These calculated values have been blurred a little, so none is exact

Task: estimate the approximate HSE06 result for the complex formed by hydrogen in an interstitial position and zinc on a lattice site in Si.
Answer: binding energy (positive if they attract) (Zn_Si(-2) + H_i(+1) → Zn_Si–H_i(-1)) 1.84 eV

Task: estimate the approximate HSE06 result for Ca on Zr's site next to N on O's site in monoclinic ZrO2 (P21/c) (remark: Ca_Zr–N_O(+5) may not be converged).
Answer: transition level below conduction band (+5/+3) 4.8 eV